Values estimated by a neural network for materials that may not exist:

When LaIrRuGa₂ (P4/nmm) is calculated with ML-r2SCAN, the plasma frequency ω_p is 3.51 eV.

We ran ML-r2SCAN on YGaSn₄ (Cmcm) and found that its plasma frequency ω_p is 4.95 eV.

When Y₃PdZn₈ (R3m) is calculated with ML-r2SCAN, the plasma frequency ω_p is 3.10 eV.

When Lu₄ZnSnN₂ (P6̄m2) is calculated with ML-r2SCAN, the plasma frequency ω_p is 4.09 eV.

We ran ML-r2SCAN on Sr₂Ag₄Ga (P2₁/m) and found that its plasma frequency ω_p is 3.25 eV.

We ran ML-r2SCAN on Sr₁₂Ca₃LuAgSn (P1) and found that its plasma frequency ω_p is 1.36 eV.

When Ni₅Ga₂As (Cmmm) is calculated with ML-r2SCAN, the plasma energy ħω_p (r2SCAN) is 3.82 eV.

We ran ML-r2SCAN on NbFe₁₂In₃ (P4/mmm) and found that its plasma frequency ω_p is 3.32 eV.